Task: estimate the ML-r2SCAN result for KZr$_{2}$(AsO$_{4}$)$_{3}$ (space group C2/c).
Answer: r2SCAN high-frequency relative permittivity 3.19

Task: estimate the ML-G0W0 with spin-orbit coupling result for Nb$_{2}$BiB$_{3}$O$_{11}$ (space group P$\bar{1}$).
Answer: predicted E$_{g}$ 4.66 eV

Q: What does ML-r2SCAN+rVV10 give for amorphous Bi$_{2}$O$_{3}$-Nb$_{2}$O$_{5}$-Ga$_{2}$O$_{3}$-Al$_{2}$O$_{3}$ (36 mol% Nb$_{2}$O$_{5}$, 10 mol% Ga$_{2}$O$_{3}$ and 8 mol% Al$_{2}$O$_{3}$, balance Bi$_{2}$O$_{3}$) (remark: a learned potential made the glass)?
A: The elastic modulus (E) is 62 GPa.

Task: estimate the ML-r2SCAN result for Pu(BP2)Cl (space group P21/m).
Answer: hole eff. mass 1.68 m_0